Estimates for ideal, clean interfaces

compound, method, remark, result
film of ζ-Fe2N-type V2C(111) on cubic ZnTe(110), ML-r2SCAN+rVV10, this method failed a lab check: work of separation, ideal work of separation (W_sep) 1.96 J m-2
film of cubic LaZn(110) on D8m W5Si3(101), ML-r2SCAN+rVV10, -, ideal work of separation (W_sep) 3.05 J m-2
film of trigonal MgI2(0001) on orthorhombic Cd2GeAs4(100), ML-r2SCAN+rVV10, -, ideal work of separation (W_sep) 0.2 J m-2
film of trigonal ThCu2P2(0001) on trigonal HfS2(0001), ML-r2SCAN+rVV10, -, ideal work of separation (W_sep) 0.45 J m-2
film of tetragonal Sr4P2O(101) on cubic NaBr(100), ML-r2SCAN+rVV10, -, ideal work of separation (W_sep) 0.45 J m-2
F-43m GaAs(111)B on P63/mmc YSF(0001), ML-r2SCAN+rVV10, -, ideal work of separation (W_sep) 0.66 J m-2
film of cubic BaO(100) on α-CaF2(111), ML-r2SCAN+rVV10, -, ideal work of separation (W_sep) 0.31 J m-2
Sc(0001) on TiAl-ended Ti3AlN(111) (antiperovskite structure), ML-r2SCAN+rVV10, "this method has passed no lab check, and failed one on pairs that react", separation work 3.38 J m-2
F-43m InP(110) on Pbam Pb3O4(100), ML-r2SCAN+rVV10, -, ideal work of separation (W_sep) 1.43 J m-2
film of hexagonal PtSn(10-10) on orthorhombic Bi2TeO5(100), ML-r2SCAN+rVV10, this method failed a lab check: work of separation, ideal work of separation (W_sep) 0.51 J m-2
film of CsCl-type TbMg(100) on cubic CsPbBr3(100), ML-r2SCAN+rVV10, this method failed a lab check: work of separation, ideal work of separation (W_sep) 2.02 J m-2
film of monoclinic HfSe3(001) on orthorhombic AlInN2(100) [wurtzite (11-20)], ML-r2SCAN+rVV10, -, ideal work of separation (W_sep) 0.49 J m-2